# Neural-network predictions (not calculations)

| compound | functional | shortest distance across [Å] |
|---|---|---|
| Fm-3m KF(100) on R-3 MgTiO3(0001) | ML-r2SCAN+rVV10 | 1.9 |
| InP(110) covered by Na(110) | ML-r2SCAN+rVV10 | 2.8 |
| AlSb(100) covered by ZrRu(100) | ML-r2SCAN+rVV10 | 2.5 |
| Fe$_3$Si(111) covered by PdSi(101) | ML-r2SCAN+rVV10 | 2.3 |
| Cmce Ga(001) on Fm-3m PbTe(100) | ML-r2SCAN+rVV10 | 2.8 |
| Pnma SrHfO3(010) on R-3m RbTmS2(0001) | ML-r2SCAN+rVV10 | 2.9 |
| Ba$_3$P$_2$O$_8$(0001) covered by MnIr(101), coincidence cell 2 | ML-r2SCAN+rVV10 | 2.3 |
| Co$_2$FeGa(111) covered by In(101), coincidence cell 3 | ML-r2SCAN+rVV10 | 2.6 |
| MoSe$_2$(0001) covered by NiTiO$_3$(10$\bar{1}$1) | ML-r2SCAN+rVV10 | 2.8 |
| P42/nmc Zn3P2(101) on P-3m1 Pd3P2S8(0001) | ML-r2SCAN+rVV10 | 2.4 |
| triclinic HfZrO$_4$(001) [baddeleyite (001)] covered by Na(100) | ML-r2SCAN+rVV10 | 2.2 |
| CuInSe$_2$(110) covered by Hf(0001) | ML-r2SCAN+rVV10 | 2.6 |
| tetragonal GeO$_2$(100) covered by AgInTe$_2$(110) | ML-r2SCAN+rVV10 | 2.3 |
| GaAs(110) covered by MgGeN$_2$(100) | ML-r2SCAN+rVV10 | 1.9 |
| trigonal La$_2$O$_3$(0001) covered by cubic HfO$_2$(110) | ML-r2SCAN+rVV10 | 2.0 |
| TaB$_2$(10$\bar{1}$2) covered by HfMo$_2$(110) | ML-r2SCAN+rVV10 | 2.2 |
| ZnTe(100) covered by perovskite CaSnO$_3$(010) | ML-r2SCAN+rVV10 | 1.9 |
| Fm-3m ZrN(100) on P-43m Cu3TaSe4(110) | ML-r2SCAN+rVV10 | 2.0 |
| InGaAs$_2$(100) [zincblende (110)] covered by PtCoO$_2$(01$\bar{1}$2), coincidence cell 2 | ML-r2SCAN+rVV10 | 2.1 |
| Te$_2$O$_5$(001) covered by TaON(100) | ML-r2SCAN+rVV10 | 2.0 |
| FeSn$_2$(110) covered by MgI$_2$(0001) | ML-r2SCAN+rVV10 | 3.7 |
| Ba$_3$In$_2$O$_6$(001) covered by ScPt(110), coincidence cell 2 | ML-r2SCAN+rVV10 | 2.0 |
| CaO$_2$H$_2$(0001) covered by Sb$_2$Te$_3$(0001), coincidence cell 2 | ML-r2SCAN+rVV10 | 2.8 |
| α-W(100) covered by MgWO$_4$(11$\bar{1}$), coincidence cell 3 | ML-r2SCAN+rVV10 | 2.0 |